Estimated by a model fitted to DFT

| crystal | method | remark | work of separation W_sep [J/m^2] |
|---|---|---|---|
| hafnium digermanide (021) deposited on yttrium hexaboride (110) | ML-predicted r2SCAN+rVV10 | - | 2.13 |
| niobium phosphide (001) deposited on PdGa(100) | ML-predicted r2SCAN+rVV10 | - | 3.51 |
| P4/nmm PrOI(001) on P4/nmm CaHCl(001) | ML-predicted r2SCAN+rVV10 | - | 0.16 |
| rhenium(10-10) deposited on tetragonal germanium dioxide (100) | ML-predicted r2SCAN+rVV10 | this method failed a lab check: work of separation | 3.48 |
| Im-3m Mo(110) on P6/mmm YB2(10-11) | ML-predicted r2SCAN+rVV10 | - | 3.53 |
| Fm-3m SrTe(100) on P42/ncm AuBr(001) | ML-predicted r2SCAN+rVV10 | - | 0.25 |
| dicalcium silicate (100) deposited on Ba₂ZrS₄(001) | ML-predicted r2SCAN+rVV10 | - | 0.91 |
| P-3m1 HfSe2(0001) on R-3c GaF3(0001) | ML-predicted r2SCAN+rVV10 | - | 0.12 |
| R-3m KNdTe2(10-14) on P-4m2 Si3Ge(112) [diamond structure (110)] | ML-predicted r2SCAN+rVV10 | - | 0.75 |
| Co₂MnAl(100) deposited on silver gallium sulfide (101) | ML-predicted r2SCAN+rVV10 | this method failed a lab check: work of separation | 2.12 |
| magnesium telluride (11-20) deposited on Bi₂TeO₆(010) | ML-predicted r2SCAN+rVV10 | - | 1.39 |
| Mg₂NF(001) deposited on thallium bismuth sulfide (0001) | ML-predicted r2SCAN+rVV10 | - | 0.28 |
| zinc diselenide (100) deposited on Ba₂PdF₆(100) | ML-predicted r2SCAN+rVV10 | - | 0.82 |
| Ni(111) on VC(110) (rock salt structure) | ML-predicted r2SCAN+rVV10 | this method has passed no lab check, and failed one on pairs that react | 4.79 |
| tetragonal lead titanate (100) deposited on AgScO₂(01-12) | ML-predicted r2SCAN+rVV10 | - | 1.39 |
| palladium(111) deposited on MgAg(110) | ML-predicted r2SCAN+rVV10 | - | 3.35 |